Surrogate-model predictions

silicon, extra, interstitial Fe atom next to a Si_i interstitial by ML-predicted HSE06 (remark: shallow levels aren't counted) → (+2/+1) level measured from the valence band maximum 0.15 eV
theta-Al2O3, Sc on the Al sublattice directly beside Ba at a site normally held by Al by ML-predicted HSE06 → Fermi-level-dependent binding energy at mid-gap 0.12 eV